Surrogate-model predictions

baddeleyite-type HfO2, Ca(Hf)-B(Hf) pair by estimated HSE06 hybrid DFT (remark: shallow levels aren't counted) → donor ionization energy (0/+1) 4.99 eV